These calculated values have been blurred a little, so none is exact

Task: estimate the approximate hybrid DFT (HSE06) result for the Sc_Al–Be_Al center in AlN (aluminium nitride).
Answer: charge-state transition level (+/0) referenced to the VBM 0.22 eV

Q: What does approximate hybrid DFT (HSE06) give for the Sr_La–F_O center in hexagonal lanthanum sesquioxide in P3̄m1, no. 164?
A: The charge-state transition level (0/2−) referenced to the VBM is 5.2 eV.

Task: estimate the approximate hybrid DFT (HSE06) result for the v_B–Mg_B center in zincblende boron nitride (remark: Mg_B–v_B can rearrange into a lower defect).
Answer: charge-state transition level (−/2−) referenced to the VBM 2.13 eV

Task: estimate the approximate hybrid DFT (HSE06) result for the Si_Zr–Sc_Zr center in monoclinic zirconium(IV) oxide in P2₁/c, no. 14 (remark: some electrons of Sc_Zr–Si_Zr(-2) may be the host's own).
Answer: charge-state transition level (−/2−) referenced to the VBM 4.47 eV

Task: estimate the approximate hybrid DFT (HSE06) result for the Gaᵢ–C_O center in monoclinic gallium sesquioxide (remark: C_O–Ga_i(+7) may not be converged; C_O–Ga_i(+6) may not be converged).
Answer: charge-state transition level (7+/6+) referenced to the VBM 1.84 eV

Task: estimate the approximate hybrid DFT (HSE06) result for the Zr_Hf–C_O center in HfO₂ (hafnium(IV) oxide) in Pca2₁, no. 29.
Answer: charge-state transition level (+/2−) referenced to the VBM 3.21 eV

Task: estimate the approximate hybrid DFT (HSE06) result for the Sc_Mg–F_O center in MgO (magnesium monoxide).
Answer: charge-state transition level (+/0) referenced to the VBM 6.62 eV

Task: estimate the approximate hybrid DFT (HSE06) result for Sr on Hf's site next to Ta on Hf's site in HfZrO4 in Pc (an ordered alloy) (remark: some electrons of Sr_Hf–Ta_Hf(-5) may be the host's own; Sr_Hf–Ta_Hf(-5) may not be converged; Sr_Hf–Ta_Hf(-6) can rearrange into a lower defect; some electrons of Sr_Hf–Ta_Hf(-6) may be the host's own; Sr_Hf–Ta_Hf(-6) may not be converged).
Answer: charge-state transition level (5−/6−) referenced to the VBM 5.53 eV

Task: estimate the approximate hybrid DFT (HSE06) result for the Sn_Ga–Li_Ga center in GaN (gallium mononitride).
Answer: charge-state transition level (+/0) referenced to the VBM 0.46 eV

Q: What does approximate hybrid DFT (HSE06) give for a P_Si center in β-trisilicon tetranitride (remark: some electrons of P_Si(-3) may be the host's own)?
A: The charge-state transition level (−/3−) referenced to the VBM is 4.69 eV.

Q: What does approximate hybrid DFT (HSE06) give for the Zr_Y–Hf_Y center in cubic yttrium sesquioxide?
A: The charge-state transition level (0/−) referenced to the VBM is 5.25 eV.

Task: estimate the approximate hybrid DFT (HSE06) result for the Oᵢ–Be_Si center in 4H-carborundum (remark: Be_Si–O_i can rearrange into a lower defect).
Answer: charge-state transition level (−/2−) referenced to the VBM 1.84 eV

Task: estimate the approximate hybrid DFT (HSE06) result for the Mg_Si–B_Si center in quartz (silicon(IV) oxide) in P3₂21, no. 154.
Answer: charge-state transition level (0/−) referenced to the VBM 3.09 eV

Task: estimate the approximate hybrid DFT (HSE06) result for the Ti_Al–C_O center in α-aluminum(III) oxide in R3̄c, no. 167.
Answer: charge-state transition level (0/−) referenced to the VBM 3.93 eV

Q: What does approximate hybrid DFT (HSE06) give for the N_C–B_C center in cubic diamond (carbon)?
A: The charge-state transition level (0/−) referenced to the VBM is 4.53 eV.

Task: estimate the approximate hybrid DFT (HSE06) result for Sb on Ge's site next to a vacancy of Ge in rutile GeO2 in P42/mnm (remark: the host may rearrange around Sb_Ge–v_Ge(+1); the host may rearrange around Sb_Ge–v_Ge(0)).
Answer: charge-state transition level (+/0) referenced to the VBM 1.63 eV

Q: What does approximate hybrid DFT (HSE06) give for the Se_Si–B_Si center in Si (elemental silicon) (remark: at or just beyond a band edge in HSE06)?
A: The charge-state transition level (0/−) referenced to the VBM is 2.19 eV.

Q: What does approximate hybrid DFT (HSE06) give for the Si_Ga–Cu_Ga center in GaAs (gallium monoarsenide)?
A: The charge-state transition level (0/−) referenced to the VBM is 0.46 eV.

Task: estimate the approximate hybrid DFT (HSE06) result for the Li_Be–B_Be center in wurtzite beryllium monoxide (remark: some electrons of B_Be–Li_Be(-4) may be the host's own; B_Be–Li_Be(-4) may not be converged).
Answer: charge-state transition level (2−/4−) referenced to the VBM 9.41 eV